These calculated values have been blurred a little, so none is exact

| Crystal | Space group | Case | Functional | Remark | Result |
|---|---|---|---|---|---|
| NiSi | - | P_Si-V_Si pair, orthorhombic | approximate r2SCAN | - | long-range migration barrier (at least along [0 1 0]) 1.54 eV |
| zinc-blende ZnSe | - | Al_int carrying total charge +3 | approximate r2SCAN | In r2SCAN a form with the displaced host atom further from the guest, or the host further rearranged, lies up to 0.2 eV below the lowest compact form | energy barrier for diffusion (excluding formation) (in all three dimensions) 1.42 eV |
| Y2O3 | Ia-3 | Hf migration by the interstitial mechanism, bixbyite, charge +4 | approximate r2SCAN | r2SCAN's barrier changed by -0.49 eV from the smaller supercell to the larger, so it may not be converged in the cell's size; In r2SCAN a form with the displaced host atom further from the guest, or the host further rearranged, lies up to 0.4 eV below the lowest compact form | diffusion barrier (in all three dimensions) 1.68 eV |
| ZrO2 | - | +1 state of F_O bound to a nearest-neighbour O vacancy, monoclinic | approximate HSE06 | - | activation energy for migration (within the (1 0 0) plane) 2.67 eV |
| AlAs | F-43m | -1 state of diffusing B interstitials, zinc-blende | approximate r2SCAN | - | migration energy (in all three dimensions) 0.33 eV |
| InGaAs2 | P-4m2 | Ru migration by the interstitial mechanism, ordered zinc-blende, charge +2 | approximate r2SCAN | At the highest saddle the closed shell isn't the lowest electronic state; If the spin changes on the way, to 2 unpaired electrons, the barrier in r2SCAN could be as low as 0.74 eV; If the spin changes on the way, to 2 unpaired electrons, the barrier in HSE06 could be as low as 0.81 eV | rate-limiting migration barrier (within the (0 0 1) plane) 0.73 eV |
| GaP | F-43m | Hf interstitial [+4], zinc-blende | approximate HSE06 | - | diffusion barrier (in all three dimensions) 2.2 eV |
| zinc-blende GaAs | - | interstitial Cl [-1] | approximate r2SCAN | - | energy barrier for diffusion (excluding formation) (in all three dimensions) 0.81 eV |
| zircon, ZrSiO4 | - | vacancy-mediated F_O (V_O partner) in charge state +1 | approximate HSE06 | At the highest saddle the closed shell isn't the lowest electronic state | kinetic barrier to long-range diffusion (in all three dimensions) 4.64 eV |
| SiO2 | P3221 | C migration by the vacancy mechanism, α-quartz, on O's site, paired with a vacancy of O, charge 0, unpaired electrons: 2 | approximate r2SCAN | The r2SCAN search in the smaller supercell gave a path whose top lies 0.2 eV above this path's highest saddle in that same cell | rate-limiting migration barrier (in all three dimensions) 4.53 eV |
| YF3 | Pnma | B migration by the interstitial mechanism, orthorhombic, charge +3 | approximate HSE06 | - | migration enthalpy (along [0 1 0]) 1.34 eV |
| hafnon, HfSiO4 | - | +4 state of mobile interstitial Ge | approximate r2SCAN | r2SCAN's barrier changed by +0.46 eV from the smaller supercell to the larger, so it may not be converged in the cell's size | migration enthalpy (along [0 0 1]) 1.21 eV |
| SnO2 | - | H on interstitial sites with charge +1, rutile | approximate r2SCAN | - | migration barrier (along [0 0 1]) 0.89 eV |
| Ge | Fd-3m | interstitial iron diffusion, diamond-cubic, charge 0, unpaired electrons: 2 | approximate r2SCAN | The search reached its limit of time before it had tried every likely hop, so a lower path is likelier than usual; By the program's test, r2SCAN's top is a crossing of two electronic states, and not a smooth saddle | rate-limiting migration barrier (in all three dimensions) 0.12 eV |
| La2O3 | - | Sn on La moving with a neighbouring V_La in the -2 charge state, hexagonal | approximate r2SCAN | - | kinetic barrier to long-range diffusion (within the (0 0 1) plane) 1.67 eV |
| Si | Fd-3m | Se migration by the vacancy mechanism, diamond-cubic, on Si's site, paired with a vacancy of Si, charge 0, unpaired electrons: 2 | approximate r2SCAN | If the spin changes on the way, to 0 unpaired electrons, the barrier in r2SCAN could be as low as 2.00 eV; If the spin changes on the way, to 0 unpaired electrons, the barrier in HSE06 could be as low as 2.01 eV | kinetic barrier to long-range diffusion (in all three dimensions) 1.9 eV |
| SiC | F-43m | +1 state of As interstitial, 3C, unpaired electrons: 2 | approximate r2SCAN | If the spin changes on the way, to 0 unpaired electrons, the barrier in r2SCAN could be as low as 3.18 eV; If the spin changes on the way, to 0 unpaired electrons, the barrier in HSE06 could be as low as 3.10 eV | migration energy (in all three dimensions) 2.94 eV |
| crystalline InGaZnO4, with Ga and Zn ordered in rows | - | W(i) [+4] | approximate r2SCAN | In r2SCAN a form with the displaced host atom further from the guest, or the host further rearranged, lies up to 0.8 eV below the lowest compact form | migration barrier (along [0 1 0]) 0.93 eV |
| monoclinic HfO2 | - | Zr_Hf–V_Hf pair [-4] | approximate r2SCAN | - | diffusion barrier (along [0 0 1]) 2.84 eV |
| rhombohedral LiTaO3 | - | Si atom at an interstitial site [+2] | approximate r2SCAN | - | activation energy for migration (in all three dimensions) 3 eV |
| ZnS | F-43m | Al_i with charge +3, zinc-blende | approximate r2SCAN | In r2SCAN a form with the displaced host atom further from the guest, or the host further rearranged, lies up to 0.3 eV below the lowest compact form | migration barrier (in all three dimensions) 1.25 eV |
| Sc2O3 | - | Cl on interstitial sites [-1], bixbyite | approximate r2SCAN | In r2SCAN a form with the displaced host atom further from the guest, or the host further rearranged, lies up to 0.6 eV below the lowest compact form | diffusion barrier (in all three dimensions) 1.46 eV |
| GeO2 | P42/mnm | Hf migration by the vacancy mechanism, rutile, on Ge's site, paired with a vacancy of Ge, charge -4 | approximate r2SCAN | - | migration energy (along [1 1 0]) 3.4 eV |
| CdTe | - | Zn on the Cd site paired with a Cd vacancy [-2], zinc-blende | approximate r2SCAN | - | migration barrier (in all three dimensions) 1.9 eV |